{"compound": "InCr3S5 (indium chromium sulfide)", "space_group": "C2/m", "method": "ML-r2SCAN meta-GGA", "κ_L (avg., isotopically pure, 300 K, r2SCAN-BTE) [W/(m K)]": 2.56}
{"compound": "silver thioaluminate", "space_group": "I-42d", "system": "migration of the Ag interstitial, ion charge: 1, path: the easiest", "method": "ML-HSE06 on a learned potential's paths", "activation barrier for hopping [eV]": 0.08}
{"compound": "Sr3Ti3O8 (strontium titanium oxide)", "space_group": "Cmmm", "method": "ML-r2SCAN meta-GGA", "bulk modulus [GPa]": 165}
{"compound": "In4RuPb5 intermetallic", "space_group": "P4/mmm", "method": "ML-GGA-PBEsol", "estimated E_g [eV]": 0.00}
{"compound": "glassy Te0.71Sb0.22In0.07", "method": "ML-r²SCAN with HSE06's shift", "remark": "a learned potential made the glass; this method failed a lab check", "estimated Tauc gap [eV]": 0.61}
{"compound": "KNa3Li4Hg4O8", "space_group": "P-1", "system": "interstitial Hg", "method": "ML-HSE06 hybrid DFT", "remark": "further charges may be stable", "(0/1+) level relative to the valence band maximum [eV]": 1.98}
{"compound": "Rb3CuHg2O6 (rubidium copper mercury oxide)", "space_group": "C2/m", "method": "ML-r2SCAN meta-GGA", "ΔH_f [eV per atom]": -0.86}
{"compound": "Lu35In22Ag3 intermetallic", "space_group": "P63/mcm", "method": "ML-r2SCAN meta-GGA", "ΔH_f [eV per atom]": -0.48}
{"compound": "Zr2VBeIr5", "space_group": "P3m1", "method": "ML-GGA-PBEsol", "ρ(300 K) [micro-ohm cm]": 59}
{"compound": "Al7InSb7P", "space_group": "Ibam", "method": "ML-HSE06 hybrid DFT", "ΔH_f [eV per atom]": -0.23}
{"compound": "CsRb2Y3Te6 (cesium rubidium yttrium telluride)", "space_group": "Cm", "method": "ML-r2SCAN meta-GGA", "bulk modulus [GPa]": 28.2}
{"compound": "Ti3Al8Cr21Si8Mo24", "space_group": "Pmm2", "method": "ML-r2SCAN meta-GGA", "estimated E_g [eV]": 0.00}